{"compound": "MgAgSn3Au2", "space_group": "P6/mmm", "method": "ML-DFT-r2SCAN", "volume-normalized absorption cross section of a small nanosphere in water (700–1350 nm) [μm²/μm³]": 2.88}
{"compound": "Sr6TiAg5", "space_group": "Cmmm", "method": "ML-DFT-r2SCAN", "atomic volume [Å³/atom]": 30.5}
{"compound": "Ra5Br4Cl6", "space_group": "#225", "method": "ML-r2SCAN+rVV10 shifted to the HSE06 gap", "direct optical absorption coefficient α at λ = 589 nm [per μm]": 0.0}
{"compound": "NbSnS2", "space_group": "#194", "method": "ML-DFT-r2SCAN", "SOC-corrected cohesive energy [eV/atom]": 4.77}
{"compound": "Zn3PBr2Cl", "space_group": "#6", "method": "ML-r2SCAN+rVV10 shifted to the HSE06 gap", "predicted absorption threshold measured from the band-gap energy [eV]": 0.397}
{"compound": "Co3Al", "space_group": "I4/mcm", "method": "ML-DFT-r2SCAN", "remark": "probably metallic, and in good metals electrons carry most of the heat", "minimum lattice thermal conductivity κ_min [W/m·K]": 1.34}
{"compound": "Mo5Ta6O21", "space_group": "#150", "method": "ML-DFT-r2SCAN", "atomic volume [Å³/atom]": 12.0}
{"compound": "Y2SrS4", "space_group": "#59", "method": "ML-PBE0", "atomic volume [Å³/atom]": 25.1}